ML estimates for real and hypothetical materials (not simulated directly).

With ML-r²SCAN, we obtain for Mn3Ni3B2IrRh5 (space group P-43m) a permittivity at 633 nm (ε2) of 26.2.
Calculations on Ca8NiMo2 (space group C2/m, no. 12) with ML-r2SCAN+rVV10 yield a permittivity at 633 nm (ε2) of 13.1.
Calculations on Ca2Au4Sn3Sb (space group P-4m2, no. 115) with ML-r²SCAN yield a permittivity at 633 nm (ε2) of 13.8.
With ML-r²SCAN, we obtain for AuPt2Cu (space group P4/mmm, no. 123) a permittivity at 633 nm (ε2) of 17.2.